To the reader: each result here is what a machine-learned model estimates the named functional would give, not a calculation or measurement. Some random noise has been added.

We consider one Li atom in place of a host Mo atom directly beside W at a site normally held by Mo in monolayer MoS₂, for which the ML-hybrid DFT (HSE06) pair binding strength (energy by which the neutral pair lies below its separate neutral constituents) is 0.9 eV.
Property: work of separation (relaxed, with the impurity staying on whichever surface gives the lower energy); system: a film of Ru (0001) on MgO (001) (rock salt type) with Si at an areal density of 8.0 nm^-2 at the interface (remark: not checked against measurements); ML-DFT (r2SCAN) value: 0.4 J m⁻².
Estimated binding energy (positive if they attract) (between neutral defects) for a Pt-for-Zn substitution neighboring a vanadium-for-Zn substitution in zinc-blende ZnS (F4̄3m, no. 216) (ML-hybrid DFT (HSE06)): 2.41 eV.
The table lists the ML-DFT (r2SCAN) dopant segregation energy for a single Sb atom replacing Si at the boundary between Si (001) and a film of YSb (remark: an idealized interface) as -1.23 eV.
What does ML-DFT (r2SCAN) give for the relaxed adhesion energy (work per area to split the interface, minimized over which surface keeps the impurity) of the Ir (111)/Al-terminated Ti₃AlC₂ (0001) (312 MAX type) stack with 5.3 atoms/nm² of C between the layers (remark: not checked against measurements)? about 3.24 J m⁻².
With exchange and correlation described by ML-DFT (r2SCAN), the interfacial segregation energy for the Ge_Si substitutional defect located at the Si (111)/Yb boundary (remark: an idealized interface) is about -0.27 eV.
The segregation energy (final minus initial energy as the dopant leaves the semiconductor interior for the best interface site) for an interstitial S atom at the buried interface of Pt₃Ga (relaxed from COD 1523390)-covered Si (001) (remark: an idealized interface), according to ML-DFT (r2SCAN), is -1.94 eV.
Evaluating the total cluster binding energy for the N2Zn2V cluster in Si-I (remark: all defects neutral) with ML-hybrid DFT (HSE06) gives 8.1 eV.
In this work, the pair binding energy (positive means attraction) for neutral defects for the titanium self-interstitial neighboring a hydrogen interstitial (Ti_i–H_i) in tetragonal SrTiO3 (I4/mcm) at the ML-hybrid DFT (HSE06) level is about 0.6 eV.
The ML-DFT (r2SCAN) functional places the interfacial dopant segregation energy for an interface between RuO₂ (rutile type) and Si (001) containing one H atom in an interstitial position (remark: an idealized interface) at about -1.3 eV.
The table lists the ML-hybrid DFT (HSE06) complex binding energy for neutral defects (positive = bound) for a defect pair of Ru at an interstitial site and a Se dopant on an O site (Ru_{i}–Se_{O}) in B4 zinc oxide as about 0.2 eV.
For a pair made of gold incorporated on the beryllium sublattice and hydrogen incorporated on the oxygen sublattice (Au_{Be}–H_{O}) in wurtzite beryllia, the ML-hybrid DFT (HSE06) binding energy (positive if they attract) (between neutral defects) is 4.0 eV.
What does ML-hybrid DFT (HSE06) give for the association energy (energy released on pairing) for neutral defects of F on C's site next to interstitial Nb in 4H-SiC (P63mc)? about 3.91 eV.
